Please note that all values here are machine-learned estimates of the indicated method's results, not actual calculations or measurements. Some random noise has been added.

Next is the H interstitial at the interface of TiO2 on Ge(001) (remark: an idealized interface; a learned potential made the glass), where estimated r2SCAN meta-GGA puts the interfacial segregation energy (energy at the preferred interface site, taking the semiconductor interior as zero) at -2.2 eV.
In this work, the segregation energy for the W_i defect at the interface of Ag on Ge(001) (remark: an idealized interface) at the estimated r2SCAN meta-GGA level is -1.9 eV.
Applied to V3Ge on Si(110) with Al substituting for Si at the interface (remark: an idealized interface), estimated r2SCAN meta-GGA gives the best-site segregation energy as -1.4 eV.
Result for the Sc_i defect located at the Si(110)/HfRh3 boundary (remark: an idealized interface), estimated r2SCAN meta-GGA level, segregation energy (best interface site versus semiconductor bulk, negative values favour pile-up): -3.5 eV.
When C occupying one Si site at the plane of contact between Y0.8Ta0.2O1.7 and SiGe3(001) (remark: an idealized interface; a learned potential made the glass) is treated with estimated r2SCAN meta-GGA, the best-site segregation energy (interface minus semiconductor interior) is -1.18 eV.
In estimated r2SCAN meta-GGA, the solute segregation energy (energy with the dopant at its preferred interface site less that with it in the semiconductor) associated with Ge on a host lattice site placed at the HfSiO4-on-Si(001) interface (remark: an idealized interface; a learned potential made the glass) is -0.06 eV.
The value we adopt for the estimated r2SCAN meta-GGA bulk-to-interface segregation energy of one Ga atom in place of a host Si atom at the Si(001) face beneath a layer of Cr (remark: an idealized interface) is -0.75 eV.
For one Nb atom in an interstitial position in the interfacial region of Cd (hcp)/Si(111) (remark: an idealized interface), the interface segregation energy (lowest-energy interface site minus semiconductor bulk site) expected from estimated r2SCAN meta-GGA is -1.3 eV.
Our estimated r2SCAN meta-GGA estimate of the segregation energy (negative when the best interface site is more stable than a site inside the semiconductor) for the Al_i defect placed at the YSe-on-Si(001) interface (remark: an idealized interface) is -2.1 eV.
